Estimates for ideal, clean interfaces

* Ga2O3(100) (C2/m) on top of Li2PdO2(001) (Immm): ML-predicted r2SCAN+rVV10 work of separation W_sep 1.1 J/m^2
* P21/c MoO2(010) on P63/mmc WS2(0001): ML-predicted r2SCAN+rVV10 (remark: this method failed a lab check: work of separation) work of separation W_sep 0.3 J/m^2
* Ru(0001) on C(0001) (graphite structure): ML-predicted r2SCAN+rVV10 (remark: this method failed its lab check) work of separation W_sep 0.8 J/m^2
* Tm(0001) (P63/mmc) on top of BaMg2As2(0001) (P-3m1): ML-predicted r2SCAN+rVV10 (remark: this method failed a lab check: work of separation) work of separation W_sep 1.6 J/m^2
* PtCoO2(0001) (R-3m) on top of ZnS(10-10) (P63mc) [4H polytype]: ML-predicted r2SCAN+rVV10 (remark: this method failed a lab check: work of separation) work of separation W_sep 2.6 J/m^2
* TaSb2(20-1) (C2/m) on top of LiPb(11-20) (R-3m): ML-predicted r2SCAN+rVV10 work of separation W_sep 1 J/m^2
* Nb2GaC(10-10) (P63/mmc) on top of Li3Sb(110) (Fm-3m): ML-predicted r2SCAN+rVV10 (remark: this method failed a lab check: work of separation) work of separation W_sep 1.2 J/m^2
* Co(0001) on top of TaN(10−11) (ε-TaN type): ML-predicted r2SCAN+rVV10 (remark: this method has passed no lab check, and failed one on pairs that react) work of separation W_sep 3.5 J/m^2
* Nb5Te4(110) (I4/m) on top of Mo3B2(110) (P4/mbm): ML-predicted r2SCAN+rVV10 work of separation W_sep 2.3 J/m^2
* NiB(110) (Cmcm) on top of ZnSe(100) (F-43m): ML-predicted r2SCAN+rVV10 (remark: this method failed a lab check: work of separation) work of separation W_sep 1.4 J/m^2
* IrO2(100) (P42/mnm) on top of CdZnTe2(112) (P-4m2) [zincblende (110)]: ML-predicted r2SCAN+rVV10 (remark: this method failed a lab check: work of separation) work of separation W_sep 1.3 J/m^2
* P63/mmc MoTe2(0001) on R-3m KPrS2(0001): ML-predicted r2SCAN+rVV10 work of separation W_sep 0.2 J/m^2
* TaSi2(10-11) (P6422) on top of FeBO3(0001) (R-3c): ML-predicted r2SCAN+rVV10 (remark: this method failed a lab check: work of separation) work of separation W_sep 1.7 J/m^2
* RuAl(110) on top of Ta-terminated 211 MAX-type Ta2AlC(0001): ML-predicted r2SCAN+rVV10 (remark: this method has passed no lab check, and failed one on pairs that react) work of separation W_sep 5.2 J/m^2
* W(111) (Im-3m) on top of AlP(100) (F-43m): ML-predicted r2SCAN+rVV10 (remark: this method failed a lab check: work of separation) work of separation W_sep 3.6 J/m^2
* Ag(111) on top of β-NaFeO2-type MgSiN2(100): ML-predicted r2SCAN+rVV10 (remark: this method failed its lab check) work of separation W_sep 1.3 J/m^2
* TaTe4(100) (P4/mcc) on top of Na(110) (Im-3m): ML-predicted r2SCAN+rVV10 work of separation W_sep 1.1 J/m^2
* Ag(001) on top of Co2Si-type Ni2Si(210): ML-predicted r2SCAN+rVV10 (remark: this method has passed no lab check, and failed one on pairs that react) work of separation W_sep 2.4 J/m^2
* CuPd(110) on top of FeB-type HfSi(210): ML-predicted r2SCAN+rVV10 (remark: this method has passed no lab check, and failed one on pairs that react) work of separation W_sep 3.6 J/m^2
* I41/amd MoB(001) on I41/amd ThCl4(001): ML-predicted r2SCAN+rVV10 (remark: this method failed a lab check: work of separation) work of separation W_sep 0.8 J/m^2
* ZrB12(110) (Fm-3m) on top of Ta2N(10-10) (P-31m): ML-predicted r2SCAN+rVV10 work of separation W_sep 4.4 J/m^2
* Fm-3m Co2MnSi(110) on C2/c ZrMo2O8(001): ML-predicted r2SCAN+rVV10 (remark: this method failed a lab check: work of separation) work of separation W_sep 1.2 J/m^2
* P-6m2 TaN(11-20) on P6/mmm YCu5(10-10): ML-predicted r2SCAN+rVV10 work of separation W_sep 3.8 J/m^2
* TiO(201) (C2/m) on top of LaS(100) (Fm-3m): ML-predicted r2SCAN+rVV10 work of separation W_sep 1.6 J/m^2